compound	space group	system	theory	result
La7YBr7O8F	#129	for T = 300 K	ML-DFT (r2SCAN)	κ_lat 2.78 W/m-K
K2CaP4O12	#125	-	ML-hybrid DFT (HSE06)	n_max − n_min 0.012